Predictions of a model fitted to DFT for possibly hypothetical materials.

Compound & Space group & Functional & Crystal density [g/cm3] \\
\hline
ZnVTeO6 & C2/c & ML-r2SCAN & 5.60 \\
CuSiSn5 & P4/mmm & ML-r2SCAN & 6.57 \\
Sc12Sn5Ge7Pd6 & Cmme & ML-r2SCAN & 6.47 \\
La6Ga4Si3I3Cl & I4/mcm & ML-r2SCAN & 5.70 \\